# Properties predicted by machine learning for real and hypothetical materials

C4H4N4O2Zn (P21/c) by ML-r2SCAN+SOC => spin-splitting energy ΔE (CB) 0.0 meV
AgInSSe (I2_12_12_1) by ML-r2SCAN+rVV10 and r2SCAN => sum of infrared (IR) band intensities 819 km/mol
Nb3Cr3Ge2Si (P-62m) by ML-r²SCAN => elastic modulus c44 129.2 GPa
Ba4Mg3Ti2Mn4O17 (P-1) by ML-r2SCAN+U shifted to the HSE06 gap => c-axis refractive index at 589 nm 2.19
FeGaGe2 (P4_2/mnm) by ML-r²SCAN => percentage of solar radiation absorbed by an opaque slab 44.4 %
As2Se2S (P-1), at 300 K by ML-r²SCAN => frequency ω at which the normalized cumulative κL reaches 50% 27.8 cm^-1
MoRh4Pt7 (P-1) by ML-r²SCAN => predicted electronic band gap Eg with SOC included 0.00 eV
Si-terminated pentamolybdenum trisilicide (110) (W5Si3 structure)/molybdenum(110) interface by ML-r2SCAN+rVV10 (remark: this method failed a lab check) => θc 77 deg
YVB4 (Pbam) by ML-r²SCAN => Poisson coefficient 0.134
La6CoRh2 (P2_1/c) by ML-r²SCAN => ε2^inter(1.25 eV) 31.4
InSiPS (Cmc2_1) by ML-r2SCAN+rVV10 => predicted hydrostatic deformation potential of the lowest direct gap (dE/d ln V) 3.30 eV
Sc10Ge4P4SeS (Immm) by ML-r²SCAN => average speed of sound 4.12 km s⁻¹